Predictions of a model fitted to DFT for possibly hypothetical materials:

When O4PbTi [P-1] is calculated with ML-r2SCAN, the r2SCAN high-frequency relative permittivity is 6.30.
We ran ML-r2SCAN and HSE06 on CaNiOTe [P21/m] and found that its high-frequency dielectric constant is 7.37.
We ran ML-r2SCAN on AgAlMg2S4 [I-42m] and found that its r2SCAN high-frequency relative permittivity is 4.47.
When Na5PaS5 [C2/m] is calculated with ML-HSE06, the high-frequency dielectric constant is 3.98.
We ran ML-HSE06 on strontium zinc oxysulfide (SrZnOS) [Pca21] and found that its high-frequency dielectric constant is 4.10.
When FeO12TiV3Zn [R3c] is calculated with ML-HSE06, the high-frequency dielectric constant is 4.45.
We ran ML-r2SCANh on BiCr2K6ScSe10 [Pnma] and found that its high-frequency dielectric constant is 5.29.
When AlBi2CuS3Te2 [P21/c] is calculated with ML-r2SCAN, the high-frequency dielectric constant is 12.7.
We ran ML-HSE06 on FeO12V4 [P1] and found that its high-frequency dielectric constant is 4.64.
We ran ML-r2SCAN on AlF2FeS2 [P21] and found that its r2SCAN high-frequency relative permittivity is 5.81.
When Li2Si6BRhO16 [P1] is calculated with ML-HSE06, the high-frequency dielectric constant is 2.54.
When CaO12P4Sr [P-1] is calculated with ML-HSE06, the high-frequency dielectric constant is 2.48.
We ran ML-r2SCAN on AsGaGe6 [I-42m] and found that its r2SCAN high-frequency relative permittivity is 16.7.
We ran ML-r2SCAN on strontium tetrafluoroborate (Sr(BF4)2) [P-3m1] and found that its r2SCAN high-frequency relative permittivity is 1.87.
When Na2AgP [Cmcm] is calculated with ML-HSE06, the high-frequency dielectric constant is 8.3.
When As3BeLu3Te [Pmn21] is calculated with ML-HSEsol, the high-frequency dielectric constant is 10.4.
When BaCu2SnSiS3 [P1] is calculated with ML-HSE06, the high-frequency dielectric constant is 7.82.
We ran ML-r2SCAN and r2SCAN+rVV10 on BaCeSe3TeTl3 [P21/m] and found that its high-frequency dielectric constant is 7.51.
We ran ML-r2SCAN on AlF32In3Nb4 [P42/nmc] and found that its r2SCAN high-frequency relative permittivity is 2.27.
When sodium iron phosphate (NaFePO4) [Pnma] is calculated with ML-HSE06, on the structure from r2SCAN+U, the high-frequency dielectric constant is 2.80.
We ran ML-HSE06 on Cl5Ge2Rb [Imma] and found that its high-frequency dielectric constant is 3.64.
We ran ML-HSE06 on CoLa2O6Pt [P21/c] and found that its high-frequency dielectric constant is 5.36.
When Br5CdIKTl [Cm] is calculated with ML-r2SCAN, the r2SCAN high-frequency relative permittivity is 3.90.
When CuHPO3·2H2O [P212121] is calculated with ML-r2SCAN, the r2SCAN high-frequency relative permittivity is 2.83.